Learned estimates of DFT results for known or invented materials (not simulated directly):

Cu7Te16C6S2 (Cmm2) by ML-DFT (r2SCAN) => Im(ε) at 633 nm 8
Na2CaTa2O7 (Pnma) by ML-DFT (r2SCAN) => energy separation ΔE to the next valence band 0.00 eV
Ba3AlO4F (I4/mcm), at 300 K by ML-DFT (r2SCAN) => percent 4-phonon contribution to τ⁻¹ of heat-carrying phonons 20
Ti2Ga3Cu6SnPd12 (Pmmn) by ML-DFT (r2SCAN) => DOS at the Fermi level 0.37 per eV per atom
NbP(001) on a BaNb4O6(001) substrate by ML-r2SCAN+rVV10 => contact potential difference Φ(NbP) − Φ(BaNb4O6) 1.1 eV
Mg2YV3O8 (R-3) by ML-r2SCAN+U shifted to the HSE06 gap => birefringence in the long-wavelength limit 0.08
RbCe2SbS8 (Cm) by ML-r2SCAN+rVV10 => energy separation to the next conduction band 0.0 eV
Ti4Ir3Se2O15 (C2/c) by ML-DFT (r2SCAN) => rms band velocity at the Fermi level 2.2 ×10⁵ m/s
SrGd3Cr3TiS12 (Pmn21) by ML-DFT (r2SCAN) => θCW 0 K
SPd2Bi2 (P4/nmm) by ML-r2SCAN+rVV10 => DOS at the Fermi level 0.38 per eV per atom
CrP2O6 (C2/c) by ML-DFT (r2SCAN) => volume per atom 12 Å³/atom
Zr2Rh4HfSn (R-3m) by ML-DFT (r2SCAN) => E_coh (SOC) 6.0 eV atom⁻¹